| crystal | theory | valence offset (film less substrate) [eV] |
|---|---|---|
| Fm-3m Ba2MgWO6(100) on Pnma SrZrO3(010) | ML-r2SCAN+rVV10 with HSE06 band edges | -0.19 |
| Ca₂GeO₄(010) with a tetragonal ZrO₂(101) overlayer, coincidence cell 2 | ML-r2SCAN+rVV10 with HSE06 band edges | -0.10 |
| SrS(100) with a Ga₂AsP(001) [zincblende (100)] overlayer | ML-r2SCAN+rVV10 with HSE06 band edges | 1.82 |
| Ag₂BaGeS₄(001) with a PbSe(110) overlayer | ML-r2SCAN+rVV10 with HSE06 band edges | 0.45 |
| MoSe₂(0001) with a Si₃Ge(210) [diamond structure (310)] overlayer, coincidence cell 2 | ML-r2SCAN+rVV10 with HSE06 band edges | 0.39 |
| F-43m CdTe(110) on P21/c Bi2O3(10-1) | ML-r2SCAN+rVV10 with HSE06 band edges | 0.95 |
| Rb₂CaH₄(001) with a NaF(100) overlayer, coincidence cell 2 | ML-r2SCAN+rVV10 with HSE06 band edges | -3.51 |
| Fm-3m NaCl(100) on P3221 SiO2(10-11), fit 2 | ML-r2SCAN+rVV10 with HSE06 band edges | 1.40 |
| GaAs(100) with a GaBO₃(101̄1) overlayer, coincidence cell 4 | ML-r2SCAN+rVV10 with HSE06 band edges | -4.26 |
| LaOF(101) with a trigonal La₂O₃(0001) overlayer, coincidence cell 2 | ML-r2SCAN+rVV10 with HSE06 band edges | 0.11 |
| I41/a SrMoO4(001) on I-42d CuAlSe2(110) | ML-r2SCAN+rVV10 with HSE06 band edges | -3.52 |
| Ba₂ZnAs₂(010) with a Bi₂O₃(010) overlayer | ML-r2SCAN+rVV10 with HSE06 band edges | -2.04 |